Surrogate-model predictions

ML-predicted r2SCAN+rVV10 run on NiAs-type RhTe(10-10)/hexagonal perovskite Ba5Ta4O15(0001) interface (remark: this method failed a lab check: work of separation) finished: ideal work of separation (W_sep) = 0.32 J/m²
ML-predicted r2SCAN+rVV10 run on tetragonal Mo5Si3(101)/trigonal SrMg2Bi2(0001) interface (remark: this method failed a lab check: work of separation) finished: ideal work of separation (W_sep) = 1.69 J/m²
ML-predicted r2SCAN+rVV10 run on orthorhombic BaGeO3(001)/orthorhombic MgB4(001) interface finished: ideal work of separation (W_sep) = 1.4 J/m²
ML-predicted r2SCAN+rVV10 run on hexagonal NbSi2(10-10)/C15 YRh2(110) interface finished: ideal work of separation (W_sep) = 4.49 J/m²
ML-predicted r2SCAN+rVV10 run on hexagonal Cd(10-11)/tetragonal La2O2Te(103) interface (remark: this method failed a lab check: work of separation) finished: ideal work of separation (W_sep) = 0.7 J/m²
ML-predicted r2SCAN+rVV10 run on tetragonal K2UO4(001)/cubic PbS(111) interface finished: ideal work of separation (W_sep) = 0.28 J/m²
ML-predicted r2SCAN+rVV10 run on C2/m TaAs2(20-1) on P42/mnm ZnSb2O6(101) (remark: this method failed a lab check: work of separation) finished: ideal work of separation (W_sep) = 1.07 J/m²
ML-predicted r2SCAN+rVV10 run on Zn(0001)–Na2O(111) interface (remark: this method failed a lab check: a work of adhesion's change between two substrates) finished: separation work = 0.64 J/m²
ML-predicted r2SCAN+rVV10 run on Pm-3m HoTl(111) on P63mc BeO(10-10) (remark: this method failed a lab check: work of separation) finished: ideal work of separation (W_sep) = 1.41 J/m²
ML-predicted r2SCAN+rVV10 run on R-3m PtTe(0001) on Pm-3m NdCd(111) finished: ideal work of separation (W_sep) = 1.92 J/m²
ML-predicted r2SCAN+rVV10 run on orthorhombic Pb2OClF(010)/orthorhombic CaNb2O4(100) interface finished: ideal work of separation (W_sep) = 0.67 J/m²
ML-predicted r2SCAN+rVV10 run on Cr(110)–MgB2(10−11) interface (remark: this method has passed no lab check, and failed one on pairs that react) finished: separation work = 4.04 J/m²